| Crystal | Symmetry | System | Method | Remark | Result |
|---|---|---|---|---|---|
| monoclinic tungsten trioxide-type WO₃(010) with a Nb(110) overlayer | - | - | ML-r2SCAN+rVV10 | this method failed a lab check | work of separation 2.61 J/m² |
| BaPd₄B | Pnma | (201)-oriented surface | an ML model of the study of adsorption in HSE06+D4 (starting from r2SCAN's structures) | - | adsorption energy of S by HSE06+D4 -2.20 eV |
| In31CrO32 | I4mm | (100) surface | ML-DFT (r2SCAN) | - | ionization potential 4.59 eV |
| C₆H₄Cu₂V₂S₂ | Ama2 | - | ML-r2SCAN and r2SCAN+rVV10 | - | static dielectric constant 8.1 |
| AlGaAs (12.5% Al)/Zn₀.₁₈₇₅Mg₀.₈₁₂₅S₀.₅₆₂₅Se₀.₄₃₇₅ interface on MgS(001) | - | - | ML-HSE06 + spin-orbit coupling | this method failed a lab check | electron barrier from the first layer into the second 0.22 eV |
| Ru(0001) on CaF2(111) (fluorite structure) | - | - | ML-r2SCAN+rVV10 with HSE06 band edges | - | electron barrier 3.82 eV |
| K₈YMg₂Cu₇Si₇Se₂₅ | Cmcm | - | ML-DFT (r2SCAN) | - | formation energy -0.93 eV per atom |
| P4/nmm BaHI(001) on I-42d CuInSe2(101) | - | - | ML-r2SCAN+rVV10 with HSE06 band edges | - | valence offset (film less substrate) -0.61 eV |
| tetrapotassium cadmium hexachloride | R-3c | - | ML-r2SCAN+rVV10 | - | shear modulus 11.4 GPa |
| La₅N₆ | P6₃/mcm | - | ML-DFT (r2SCAN) | - | mean linear thermal expansion at 300 K 11.1 ppm/K |
| amorphous Fe50Zr25Si11Co14 | - | - | ML-DFT (r2SCAN) | a learned potential made the glass | density 7.15 g/cm³ |
| amorphous zirconium barium titanium oxide (Zr₀.₅₆Ba₀.₂₈Ti₀.₁₆O₁.₇₂) | - | - | ML-DFT (r2SCAN) | a learned potential made the glass | static dielectric constant 19.1 |
| Pm-3m Ba3SnO(100) on P21/c La2SiO5(100) | - | - | ML-r2SCAN+rVV10 with HSE06 band edges | this method failed a lab check | electron barrier 1.91 eV |
| C₆H₁₂N₂P₂ | P2₁/c | - | ML-r2SCAN+rVV10 | - | hole mass 3.9 m_e |
| Fr₄Hg₃ZnIn₄Te₁₂ | C2/c | - | ML-DFT (r2SCAN) | - | bulk modulus 18.3 GPa |
| ordered SnTe₀.₈₇₅S₀.₁₂₅ | Cc | (100)-oriented surface | ML-r2SCAN+rVV10 | - | surface energy 0.29 J/m² |
| baryte-type BaSO₄(100) with a Co(0001) overlayer | - | - | ML-r2SCAN+rVV10 | this method failed a lab check | work of separation 0.55 J/m² |
| Ta4Co5 | Immm | - | ML-DFT (r2SCAN) | - | shear modulus 78 GPa |
| Al0.71Ba0.29O1.35 glass | - | - | ML-DFT (r2SCAN) | a learned potential made the glass | static dielectric constant 10.3 |
| Ba5Bi2O2 | Ima2 | (031) surface | ML-DFT (r2SCAN) | - | ionization potential 2.48 eV |
| amorphous scandium yttrium magnesium lanthanum oxide (Sc₀.₄₂Y₀.₃₃Mg₀.₁₇La₀.₀₈O₁.₄₁₅) | - | - | ML-r2SCAN+rVV10 | a learned potential made the glass | density 4.51 g/cm³ |
| a-(Zr₀.₇Si₀.₃)O₂ | - | - | ML-r2SCAN+rVV10 | a learned potential made the glass | formation energy -3.43 eV/atom |
| Sr₆PdBa | P-31c | - | ML-DFT (r2SCAN) | - | predicted band gap 0.00 eV |
| Hf₁₆Ti₇InO₄₀ | Pnma | - | ML-hybrid DFT (HSE06) | - | electronic permittivity 5.27 |
| LiAgFeSnS4 | I-4 | - | ML-DFT (r2SCAN) | - | bulk modulus 53 GPa |
| ordered Mg₀.₅Zn₄.₅Cr | C2/m | - | ML-DFT (r2SCAN) | - | formation energy -0.02 eV per atom |
| Al₆Zn₃BiAu₄ | P4mm | - | ML-DFT (r2SCAN) | - | bulk modulus 93 GPa |
| Ni₂AsTe₂ in bilayer form | - | - | ML-r2SCAN+rVV10 | this method failed a lab check | work of separation 0.379 J/m² |
| La₅Pb₂Sn₂ | Cmce | (100)-oriented surface | ML-DFT (r2SCAN) | - | adsorption energy of CO by r2SCAN -1.87 eV |
| Nb₂Be₃Si | R-3m | (01-12)-oriented surface | ML-DFT (r2SCAN) | - | surface energy 2.81 J/m² |
| rubidium hexatitanate | C2/m | - | ML-HSE06, on the structure from r2SCANh | - | electronic permittivity in HSE06 4.41 |
| MgSnAs₂ | I-42d | - | ML-DD-RSH-CAM with spin-orbit coupling | - | predicted band gap 1.35 eV |